| Crystal | Symmetry | Case | Theory | Remark | Result |
|---|---|---|---|---|---|
| Fe2Ba3O5Br2 | I4/mmm, tetragonal | - | ML-HSE06 hybrid DFT | - | ion-clamped dielectric constant 4.4 |
| face-centered cubic Pt (111)/rhombohedral BiAlO3 (11-20) contact | - | - | ML-r²SCAN+rVV10 with HSE06 band edges | this method failed a lab check | n-type barrier height 1.6 eV |
| La4GeSiN | Cmcm, orthorhombic | - | ML-r2SCAN meta-GGA | - | plasma energy ħω_p 2.1 eV |
| amorphous Si61Ca39 oxynitride with 22% N | - | - | ML-r²SCAN+rVV10 | a learned potential made the glass | formation energy per atom -2.7 eV/atom |
| Sn4Ni4Pd3(170) | Ibam, orthorhombic | - | ML-DFT (PBEsol) | - | surface energy γ 1.3 J/m^2 |
| GaAg2BSe4 | I-4, tetragonal | Se vacancy | ML-r²SCAN with HSE06 band edges | further charges may be stable | trap level Et − Ev (0/-) 1.5 eV |
| SnInBiGeTe6(0001) | R3, rhombohedral | - | ML-r2SCAN meta-GGA | - | r2SCAN-calculated oxygen adsorption energy ΔE_O 1.7 eV |
| ScC3N5 | I-42d | - | ML-HSE06 hybrid DFT | - | ion-clamped dielectric constant 3.7 |
| glassy Bi34Al43Se23 | - | - | ML-r²SCAN+rVV10 | a learned potential made the glass | gravimetric density 5.4 g/cm^3 |
| amorphous Sb9Ti9Se82 | - | - | ML-r²SCAN with HSE06's shift | a learned potential made the glass; this method failed a lab check | predicted Tauc band gap 1.3 eV |
| tungsten in aluminum at 400 K | - | - | ML-r2SCAN meta-GGA | - | GB segregation free energy -0.4 eV |
| glassy 96.9SiO2–3.1Ta2O5 (mol%) | - | - | ML-r²SCAN+rVV10 | a learned potential made the glass | gravimetric density 2.5 g/cm^3 |
| K0.5Ag0.5Ta0.75Nb0.25O3/BaTiO3 on SrSnO3(001) | - | - | an ML model of a dielectric-dependent hybrid with spin–orbit coupling | this method failed a lab check | VBO (K0.5Ag0.5Ta0.75Nb0.25O3 − BaTiO3) 0.0 eV |
| ZnSO4 | Pnma | (110) surface, from the bulk band edges | ML-HSE06 hybrid DFT | - | ionization potential (IP) 9.4 eV |
| V3TiTe2O14 | Aem2, orthorhombic | - | ML-r²SCAN+rVV10 | - | predicted energy gap 0.6 eV |
| GaZn2MgLiO5(10-2) | P21, monoclinic | - | ML-r2SCAN meta-GGA | - | ionization potential (IP) 5.9 eV |